Machine-learning estimates, not calculations

m-HfO2, N_{O}-Sn_{Hf} by estimated HSE (remark: shallow levels aren't counted) -> (5+/4+) defect level above the top of the valence band 0.57 eV